Approximate values from a learned model for known or invented materials (not first-principles results):

With ML-r²SCAN+rVV10 with HSE06 band edges, we obtain for Sc(0001) on CaCO3(10−14) (calcite structure) an electron injection barrier of 1.96 eV. With ML-r²SCAN+rVV10 with HSE06 band edges, we obtain for the Ir (111)/TiO2-terminated SrTiO3 (001) interface an electron injection barrier of 0.64 eV. With ML-r²SCAN+rVV10 with HSE06 band edges, we obtain for the Bi (0001)/SnO2 (110) interface an electron injection barrier of -0.47 eV. Calculations on the La (111)/rutile-type GeO2 (100) interface with ML-r²SCAN+rVV10 with HSE06 band edges yield an electron injection barrier of -0.03 eV. Calculations on Tl(0001) on LaInO3(001) (orthorhombic perovskite structure) with ML-r²SCAN+rVV10 with HSE06 band edges yield an electron injection barrier of 1.49 eV. Calculations on the Ru (0001)/LaOBr (001) interface with ML-r²SCAN+rVV10 with HSE06 band edges yield an electron injection barrier of 1.48 eV. With ML-r²SCAN+rVV10 with HSE06 band edges, we obtain for the Zn (0001)/baddeleyite-type HfO2 (111) interface an electron injection barrier of 1.50 eV. With ML-r²SCAN+rVV10 with HSE06 band edges, we obtain for Ce(001) on Li3PO4(010) (lithiophosphate structure) an electron injection barrier of 2.58 eV. With ML-r²SCAN+rVV10 with HSE06 band edges, we obtain for the Fe (110)/KBr (001) interface an electron injection barrier of 1.86 eV. With ML-r²SCAN+rVV10 with HSE06 band edges, we obtain for Bi(0001) on LiYF4(112) (scheelite structure) an electron injection barrier of 4.07 eV. Calculations on Ir(001) on SrF2(110) (fluorite structure) with ML-r²SCAN+rVV10 with HSE06 band edges yield an electron injection barrier of 4.50 eV. Calculations on the Pb (111)/YAlO3 (100) interface with ML-r²SCAN+rVV10 with HSE06 band edges yield an electron injection barrier of 3.14 eV. Calculations on the Al (111)/ScPO4 (100) interface with ML-r²SCAN+rVV10 with HSE06 band edges yield an electron injection barrier of 1.55 eV. Calculations on the CuAu (101)/MgTiO3 (10−14) interface with ML-r²SCAN+rVV10 with HSE06 band edges yield an electron injection barrier of 1.43 eV. With ML-r²SCAN+rVV10 with HSE06 band edges, we obtain for Cr(110) on Li2SiO3(100) (lithium metasilicate structure) an electron injection barrier of 2.49 eV. With ML-r²SCAN+rVV10 with HSE06 band edges, we obtain for the Cu (001)/LiCl (001) interface an electron injection barrier of 3.75 eV. Calculations on the Cd (0001)/ZrSiO4 (100) interface with ML-r²SCAN+rVV10 with HSE06 band edges yield an electron injection barrier of 1.45 eV. With ML-r²SCAN+rVV10 with HSE06 band edges, we obtain for Ir(001) on LaAlO3(11−20) (rhombohedral perovskite structure) an electron injection barrier of 2.15 eV. Calculations on the Ir (001)/Sr-terminated SrHfO3 (101) interface with ML-r²SCAN+rVV10 with HSE06 band edges yield an electron injection barrier of 2.65 eV. Calculations on the Sr (111)/α-silicon nitride-type Si3N4 (0001) interface with ML-r²SCAN+rVV10 with HSE06 band edges yield an electron injection barrier of 3.29 eV. With ML-r²SCAN+rVV10 with HSE06 band edges, we obtain for the Tl (0001)/BeAl2O4 (100) interface an electron injection barrier of 4.76 eV. With ML-r²SCAN+rVV10 with HSE06 band edges, we obtain for the CuZn (110)/InTaO4 (010) interface an electron injection barrier of 1.84 eV. Calculations on the Sr (001)/LaScO3 (001) interface with ML-r²SCAN+rVV10 with HSE06 band edges yield an electron injection barrier of 1.31 eV. With ML-r²SCAN+rVV10 with HSE06 band edges, we obtain for the Al (001)/baddeleyite-type ZrO2 (−111) interface an electron injection barrier of 1.10 eV. Calculations on the Re (0001)/PbF2 (110) interface with ML-r²SCAN+rVV10 with HSE06 band edges yield an electron injection barrier of 2.29 eV. Calculations on Na(110) on Ga2O3(100) (β-gallia structure) with ML-r²SCAN+rVV10 with HSE06 band edges yield an electron injection barrier of -0.23 eV. Calculations on the In (101)/BaO (110) interface with ML-r²SCAN+rVV10 with HSE06 band edges yield an electron injection barrier of 0.39 eV. With ML-r²SCAN+rVV10 with HSE06 band edges, we obtain for Tl(0001) on Mg-ended KMgF3(001) (cubic perovskite structure) an electron injection barrier of 4.08 eV. Calculations on the Cu3Au (111)/AlF3 (10−10) interface with ML-r²SCAN+rVV10 with HSE06 band edges yield an electron injection barrier of 2.61 eV. Calculations on the TiN (001)/YVO4 (110) interface with ML-r²SCAN+rVV10 with HSE06 band edges yield an electron injection barrier of 0.21 eV. Calculations on the Pt (001)/YAlO3 (010) interface with ML-r²SCAN+rVV10 with HSE06 band edges yield an electron injection barrier of 4.59 eV. With ML-r²SCAN+rVV10 with HSE06 band edges, we obtain for the Sb (0001)/CaF2 (110) interface an electron injection barrier of 5.30 eV.